GdYCu₂O₂Te₂ (space group P4mm)
functional: ML-r²SCAN
bulk modulus: 79 GPa

3C-metallic silver, single tin impurity atom
functional: ML-r²SCAN
heat of solution from its element: 0.0 eV

cubic scandium monosulfide (100) on top of cubic SrMg(100), fit 2
functional: ML-r²SCAN+rVV10
remark: this method failed a lab check
work of separation: 0.9 J/m²

NaGaCl₄ (sodium tetrachlorogallate) (space group P2₁/c)
functional: ML-HSE06
electronic permittivity: 2.5

Y₃Pt₂Al intermetallic (space group P-3m1)
functional: ML-r²SCAN
shear modulus: 34 GPa

Y₄RhIr₃ intermetallic (space group I4/mmm)
functional: ML-r²SCAN
formation energy: -0.9 eV per atom

KSn2SbSe6 (space group P-31m), (2-1-12) surface
functional: ML-r²SCAN
ionization potential: 5.4 eV

non-crystalline Fe–La (83 at.% Fe and 17 at.% La)
functional: ML-r²SCAN
remark: a learned potential made the glass; the modulus is about 15% above a fully relaxed glass's
Young's modulus: 79 GPa

KScGa₂C₂S₆O₃ (space group P-1)
functional: ML-r²SCAN
mean electron effective mass: 6 electron masses

C₂₂H₂₇Br₂NSn (space group C2)
functional: ML-r²SCAN+rVV10
hole mass: 10 m_e

Ti (titanium) (space group P6₃/mmc), single strontium impurity atom
functional: ML-r²SCAN
heat of solution from its element: 3.3 eV

aluminum tin tantalum oxide AlSnTaO₆ (space group P2)
functional: ML-r²SCAN
static dielectric constant: 18

chalcopyrite silver aluminum telluride (101)/cubic silicon(110), fit 4
functional: ML-r²SCAN+rVV10 with HSE06 band edges
valence offset (film less substrate): -0.4 eV

trigonal zirconium ditelluride (0001)/tetragonal silver aluminum selenide (101) stack
functional: ML-r²SCAN+rVV10 with HSE06 band edges
remark: this method failed a lab check
electron barrier: 1.4 eV

calcium nickel titanium oxide Ca₃NiTi₁₂O₃₂ (space group C2/m)
functional: ML-HSE06
formation energy: -2.9 eV per atom

Fm-3m PbS(100) on C2/m SrBi2O4(100)
functional: ML-r²SCAN+rVV10
remark: this method failed a lab check
work of separation: 0.4 J/m²

monolayer WSi2N4 on Sc(0001)
functional: ML-r²SCAN+rVV10
unrelaxed work of separation: 0.8 J/m²

GaP/In0.1875Al0.8125P on Cd0.375Mg0.625S0.125Se0.6875Te0.1875(001)
functional: ML-HSE06 + SOC
remark: this method failed a lab check
hole barrier from the first layer into the second: 0.5 eV

Mn₃N₂ (trimanganese dinitride) (space group I4/mmm), (001) slab
functional: ML-r²SCAN
work function: 3.3 eV

NiFe₃Ga intermetallic (space group P2₁/m)
functional: ML-r²SCAN
bulk modulus: 165 GPa

C₁₂H₉ClN₄Pt (space group C2/c)
functional: ML-r²SCAN
electronic permittivity by r2SCAN: 3.4

HfZr₂TiAl₄C₄N₄ (space group C2/c)
functional: ML-r²SCAN
bulk modulus: 217 GPa

vanadium molybdenum nitride V₆Mo₅N (space group C2/m), (100) slab
functional: ML-r²SCAN
surface energy: 3.0 J/m²

junction between KTa₀.₇₅Nb₀.₂₅O₃ and KNb₀.₂₅Sb₀.₇₅O₃, coherently strained to (001)-oriented KNb₀.₂₅Sb₀.₇₅O₃
functional: an ML model of a dielectric-dependent hybrid + SOC
remark: this method failed a lab check
electron barrier from the first layer into the second: -0.6 eV